{"formula": "BiPdS", "sg": "P213, no. 198", "xc": "ML-r2SCAN", "vibrational contribution to the free energy at 298 K [meV per atom]": -35}
{"formula": "Cd2LiCl5", "sg": "C2/c, no. 15", "xc": "ML-r2SCAN", "vibrational contribution to the free energy at 298 K [meV per atom]": -34}
{"formula": "Cu2BaGeSe4", "sg": "Ama2, no. 40", "xc": "ML-r2SCAN", "vibrational contribution to the free energy at 298 K [meV per atom]": -43}
{"formula": "MnHf(PO4)2", "sg": "I-4m2", "xc": "ML-r2SCAN+U", "vibrational contribution to the free energy at 298 K [meV per atom]": 69}